Machine-learning estimates, not calculations

Q: What does ML-r2SCAN+rVV10 give for P6/mmm TaB2(10-12) grown on P63/mmc Ru(10-10)?
A: The work of separation is 4.69 J/m².

Q: What does ML-r2SCAN+rVV10 give for P-6m2 WC(11-20) grown on P63/mmc MnAs(10-10)?
A: The work of separation is 2.21 J/m².

Q: What does ML-r2SCAN+rVV10 give for Fm-3m AgBr(100) grown on Fm-3m SnF3(100)?
A: The work of separation is 0.28 J/m².

Q: What does ML-r2SCAN+rVV10 give for P-3m1 Co2AlSi2(11-20) grown on P-62m Pt2Ge(10-10)?
A: The work of separation is 3.53 J/m².

Q: What does ML-r2SCAN+rVV10 give for R-3m Bi(01-12) on R-3m MgCN2(01-12) (remark: this method failed a lab check: work of separation)?
A: The work of separation is 0.26 J/m².

Task: estimate the ML-r2SCAN+rVV10 result for P42/mnm RuO2(101) grown on I4/mmm MoSi2(001).
Answer: work of separation 3.15 J/m²

Q: What does ML-r2SCAN+rVV10 give for P6222 TaGe2(10-10) on P63/mmc Be(10-10)?
A: The work of separation is 2.79 J/m².

Q: What does ML-r2SCAN+rVV10 give for C2/m TiO(20-1) grown on I4/mmm Y2BiO2(101)?
A: The work of separation is 1.38 J/m².